Machine-learning estimates, not calculations

IGZO (space group No. 10), pair made of Hf on the In site and Be on the Zn site, an ordered alloy; surrogate HSE06 hybrid DFT; complex binding energy for Be_Zn× + Hf_In• -> (Be_Zn-Hf_In)• (positive if bound) 0.1 eV
hafnon (hafnium silicate), pair made of P on the Si site and In on the Hf site; ML-HSE06 hybrid DFT; complex binding energy for In_Hf′ + P_Si′ -> (In_Hf-P_Si)′′ (positive if bound) -0.02 eV
zinc-blende InP (space group F-43m), interstitial Cl next to interstitial H; ML-estimated HSE06 hybrid DFT; complex binding energy for Cl_i′ + H_i• -> (Cl_i-H_i)× (positive if bound) 0.95 eV
m-hafnia, pair made of an O self-interstitial and As on the O site; ML-predicted HSE06 hybrid DFT; complex binding energy for As_O••••• + O_i× -> (As_O-O_i)••••• (positive if bound) 3.38 eV
zincblende gallium antimonide, pair made of Ta on the Ga site and B on the Ga site; ML-predicted HSE06 hybrid DFT; complex binding energy for B_Ga× + Ta_Ga× -> (B_Ga-Ta_Ga)× (positive if bound) 0.04 eV
wurtzite ZnO (space group P63mc), Y on Zn's site next to interstitial C; ML-predicted HSE06 hybrid DFT; complex binding energy for Y_Zn• + C_i× -> (Y_Zn-C_i)• (positive if bound) 0.28 eV
wurtzite aluminum nitride (space group No. 186), pair made of O on the N site and In on the Al site; ML-estimated HSE06 hybrid DFT; complex binding energy for n-type limit, E_F = E_c (positive if bound) 1.22 eV
α-quartz silica (space group No. 154), pair made of an O self-interstitial and Sc on the Si site; ML-HSE06 hybrid DFT; complex binding energy for p-type limit, E_F = E_v (positive if bound) 2.11 eV
h-boron nitride, pair made of a F interstitial defect and Sn on the B site; ML-predicted HSE06 hybrid DFT; complex binding energy for neutral defects (positive if bound) 4.98 eV
diamond (carbon), pair made of Ti on a lattice site and Hf on a lattice site; estimated HSE06 hybrid DFT; complex binding energy for n-type limit, E_F = E_c (positive if bound) 0.58 eV
hexagonal gallium nitride, pair made of Ge on the Ga site and Br on the N site; ML-estimated HSE06 hybrid DFT; complex binding energy for Br_N× + Ge_Ga• -> (Br_N-Ge_Ga)• (positive if bound) 0.36 eV
bixbyite indium(III) oxide, pair made of K on the In site and Ga on the In site; estimated HSE06 hybrid DFT; complex binding energy for Ga_In× + K_In• -> (Ga_In-K_In)• (positive if bound) 0.82 eV
diamond-cubic Ge (space group Fd-3m), S on Ge's site next to interstitial Cu; ML-HSE06 hybrid DFT; complex binding energy for S_Ge× + Cu_i• -> (S_Ge-Cu_i)• (positive if bound) 0.79 eV
2H-molybdenum disulphide (space group No. 194), pair made of a Cr interstitial defect and Cl on the S site; ML-estimated HSE06 hybrid DFT; complex binding energy for Cl_S• + Cr_i• -> (Cl_S-Cr_i)•• (positive if bound) -0.07 eV
alpha-aluminum oxide (space group No. 167), pair made of a Cu interstitial defect and Zr on the Al site; ML-predicted HSE06 hybrid DFT; complex binding energy for Zr_Al• + Cu_i•• -> (Zr_Al-Cu_i)••• (positive if bound) -0.69 eV
sinoite (disilicon dinitride oxide), pair made of F on the O site and As on the O site; ML-predicted HSE06 hybrid DFT; complex binding energy for As_O′ + F_O′ -> (As_O-F_O)′′ (positive if bound) -0.01 eV
zincblende gallium arsenide (space group No. 216), pair made of Mg on the Ga site and C on the As site; surrogate HSE06 hybrid DFT; complex binding energy for neutral defects (positive if bound) -0.15 eV
β-Si3N4 (space group P63/m), Re on Si's site next to Si on N's site; surrogate HSE06 hybrid DFT; complex binding energy for Re_Si× + Si_N′ -> (Re_Si-Si_N)′ (positive if bound) 1.96 eV
cubic boron arsenide, pair made of Sn on the B site and Si on the As site; ML-HSE06 hybrid DFT; complex binding energy for Si_As′ + Sn_B• -> (Si_As-Sn_B)× (positive if bound) 0.69 eV
monoclinic ZrO2 (space group P21/c), N on O's site next to P on Zr's site; surrogate HSE06 hybrid DFT; complex binding energy for N_O•• + P_Zr• -> (N_O-P_Zr)••• (positive if bound) 1.24 eV
wurtzite beryllium oxide, pair made of Te on the O site and Ca on the Be site; ML-estimated HSE06 hybrid DFT; complex binding energy for neutral defects (positive if bound) 0.7 eV
HZO (space group No. 7), pair made of a N interstitial defect and Al on the Zr site, an ordered alloy; ML-estimated HSE06 hybrid DFT; complex binding energy for n-type limit, E_F = E_c (positive if bound) 0.13 eV
cubic zinc sulphide, pair made of a S-site vacancy and N on the S site; ML-predicted HSE06 hybrid DFT; complex binding energy for N_S′ + V_S•• -> (N_S-V_S)• (positive if bound) 0.98 eV
zinc-blende ZnSe (space group F-43m), Ta on Zn's site next to interstitial O; estimated HSE06 hybrid DFT; complex binding energy for neutral defects (positive if bound) 0.31 eV
bixbyite scandia, pair made of Te on the O site and S on the O site; surrogate HSE06 hybrid DFT; complex binding energy for neutral defects (positive if bound) 0.58 eV
argutite (germania), pair made of Li on the Ge site and C on the Ge site; surrogate HSE06 hybrid DFT; complex binding energy for C_Ge× + Li_Ge′ -> (C_Ge-Li_Ge)′ (positive if bound) 1.24 eV
zincblende SiGe, pair made of a Ge-site vacancy and Hf on the Ge site, an ordered alloy; ML-HSE06 hybrid DFT; complex binding energy for neutral defects (positive if bound) 0.59 eV
4H-silicon carbide, pair made of a Fe interstitial defect and As on the C site; surrogate HSE06 hybrid DFT; complex binding energy for As_C• + Fe_i•• -> (As_C-Fe_i)••• (positive if bound) -0.83 eV
monoclinic gallium(III) oxide, pair made of a Na interstitial defect and a Mn interstitial defect; ML-predicted HSE06 hybrid DFT; complex binding energy for neutral defects (positive if bound) 0.14 eV
α-calcium fluoride, pair made of a Li interstitial defect and Sn on the Ca site; ML-predicted HSE06 hybrid DFT; complex binding energy for E_F = E_v + E_g/2 (positive if bound) -0.6 eV
rhombohedral perovskite LAO, pair made of a H interstitial defect and Se on the O site; ML-predicted HSE06 hybrid DFT; complex binding energy for Se_O•••• + H_i• -> (Se_O-H_i)••••• (positive if bound) -0.28 eV
anatase (titanium dioxide), pair made of a H interstitial defect and Sc on the Ti site; surrogate HSE06 hybrid DFT; complex binding energy for Sc_Ti′ + H_i• -> (Sc_Ti-H_i)× (positive if bound) 0.1 eV